Surrogate-model predictions

| crystal | functional | remark | work of separation [J/m^2] |
|---|---|---|---|
| P6/mmm YSi2(10-10) on P4/mmm BaNb4O6(100) | ML-r2SCAN+rVV10 | - | 3.15 |
| SiC2N4(110)/Sr2Ta2O7(010) | ML-r2SCAN+rVV10 | - | 0.33 |
| La(111) deposited on SrMoO3(110) | ML-r2SCAN+rVV10 | this method has passed no lab check, and failed one on pairs that react | 2.57 |
| Cu(111) deposited on ReB2(10−10) | ML-r2SCAN+rVV10 | this method has passed no lab check, and failed one on pairs that react | 3.94 |
| CoSn2(110)/MgSe2(100) | ML-r2SCAN+rVV10 | this method failed a lab check: work of separation | 1.51 |
| VFeSb(110)/CdSnP2(110) | ML-r2SCAN+rVV10 | - | 2.43 |
| Y3Ge5(001)/Ba3In2O6(001) | ML-r2SCAN+rVV10 | this method failed a lab check: work of separation | 0.72 |
| PtSn2(110)/SrMg2N2(0001) | ML-r2SCAN+rVV10 | this method failed a lab check: work of separation | 1.01 |
| Ga(010) deposited on LaGaO3(100) | ML-r2SCAN+rVV10 | this method failed a lab check: a work of adhesion's change between two substrates | 1.24 |
| Pm-3m Fe4N(100) on R-3m B6O(0001) | ML-r2SCAN+rVV10 | this method failed a lab check: work of separation | 4.03 |
| Pr2O2Te(101)/La2O2Se(0001) | ML-r2SCAN+rVV10 | - | 0.8 |
| Ir(001) deposited on ZrN(001) | ML-r2SCAN+rVV10 | this method has passed no lab check, and failed one on pairs that react | 4.05 |
| Pm-3n Nb3Sn(100) on Fd-3m Y2Ti2O7(100) | ML-r2SCAN+rVV10 | this method failed a lab check: work of separation | 1.68 |
| Ac(111)/ZrSiO4(100) | ML-r2SCAN+rVV10 | this method failed a lab check: work of separation | 1.42 |
| Tl(0001) deposited on tetragonal zirconia-structured HfO2(101) | ML-r2SCAN+rVV10 | this method failed a lab check: a work of adhesion's change between two substrates | 0.52 |
| P6/mmm HfB2(0001) on Fm-3m Rh2P(111) | ML-r2SCAN+rVV10 | - | 4.24 |
| ZrC(100)/BP(110) | ML-r2SCAN+rVV10 | this method failed a lab check: work of separation | 1.63 |
| Mo(110) on ZnTiO3(0001) (ilmenite structure) | ML-r2SCAN+rVV10 | this method failed a lab check: a work of adhesion's change between two substrates | 1.6 |
| ScF3(100)/BaO2(001) | ML-r2SCAN+rVV10 | - | 0.36 |
| CaMoO4(112)/TeO2(110) | ML-r2SCAN+rVV10 | - | 0.66 |
| P6/mmm YCu5(0001) on Fm-3m GeTe(111) | ML-r2SCAN+rVV10 | this method failed a lab check: work of separation | 1.79 |
| PtGe(011)/hexagonal CdSe(10-10) | ML-r2SCAN+rVV10 | this method failed a lab check: work of separation | 0.75 |
| P63/mmc Mo2GaC(0001) on Pm-3m BaSnO3(100) | ML-r2SCAN+rVV10 | this method failed a lab check: work of separation | 2.87 |
| MgPd(100)/YCu5(10-10) | ML-r2SCAN+rVV10 | - | 3.45 |
| SrAl4O7(001)/CuInTe2(110) | ML-r2SCAN+rVV10 | - | 0.55 |
| TaRu(101)/NdTe(100) | ML-r2SCAN+rVV10 | - | 2.21 |
| BaHCl(001)/AgInS2(101) | ML-r2SCAN+rVV10 | - | 0.32 |
| TiN(100)/CrN(100) | ML-r2SCAN+rVV10 | this method failed a lab check: work of separation | 4.05 |
| Ag(001) deposited on Ta2C(01−11) | ML-r2SCAN+rVV10 | this method has passed no lab check, and failed one on pairs that react | 2.58 |
| Ru5Si3(010)/InPO4(010) | ML-r2SCAN+rVV10 | this method failed a lab check: work of separation | 1.19 |
| Bi(0001)/SiGe(110) | ML-r2SCAN+rVV10 | this method failed a lab check: work of separation | 0.8 |
| Rh2P(100)/Pt3Si(10-1) | ML-r2SCAN+rVV10 | - | 3.92 |